Estimates, from a fitted model

compound | ML-estimated bandgap [electronvolts]
Te0.95W0.05O2 | 3.4
In0.03Ga0.97As | 1.4
Cs2GeTe3 | 1.4
Cs3Sb1.9Bi0.1Cl9 | 2.9
Cd0.85Mg0.15Te | 1.8
YSi6S8 | 2.0
Ga2 Ge1 K2 S6 | 3.2
MgPt0.92Ba0.08Pr2O6 | 2.4